Approximate values from a learned model for possibly hypothetical materials

ML-DFT-PBEsol run on Sc3ZrCo3Pd4Al4 in Pm, No. 6 finished: absolute value of the spin polarization at E_F = 0.8 %